Learned estimates of DFT results for known or invented materials:

According to ML-r²SCAN+rVV10, two-layer Au₂MoS₆ (remark: this method failed a lab check) has a work of separation W_sep of 0.290 J/m^2.

According to ML-r²SCAN+rVV10, two-layer MnVSe (remark: this method failed a lab check) has a work of separation W_sep of 0.415 J/m^2.

According to ML-r²SCAN+rVV10, two-layer NiIO₃ (remark: this method failed a lab check) has a work of separation W_sep of 0.576 J/m^2.

At the ML-r²SCAN+rVV10 level, two-layer RhBr₃ (remark: this method failed a lab check) shows a work of separation W_sep of 0.227 J/m^2.

According to ML-r²SCAN+rVV10, bilayer V3WSe8 (remark: this method failed a lab check) has a work of separation W_sep of 0.354 J/m^2.

According to ML-r²SCAN+rVV10, two-layer AgCr₂N₂H₂S₂Cl (remark: this method failed a lab check) has a work of separation W_sep of 0.396 J/m^2.

At the ML-r²SCAN+rVV10 level, two-layer MgBr₂ (remark: this method failed a lab check) shows a work of separation W_sep of 0.175 J/m^2.

According to ML-r²SCAN+rVV10, two-layer NbNSe (remark: this method failed a lab check) has a work of separation W_sep of 0.331 J/m^2.

According to ML-r²SCAN+rVV10, two-layer Fe(OH)₂ (remark: this method failed a lab check) has a work of separation W_sep of 0.590 J/m^2.

According to ML-r²SCAN+rVV10, two-layer ZrGeTe₄ (remark: this method failed a lab check) has a work of separation W_sep of 0.347 J/m^2.

At the ML-r²SCAN+rVV10 level, bilayer SeAs2 (remark: this method failed a lab check) shows a work of separation W_sep of 0.313 J/m^2.

According to ML-r²SCAN+rVV10, two-layer Nb₂S (remark: this method failed a lab check) has a work of separation W_sep of 0.554 J/m^2.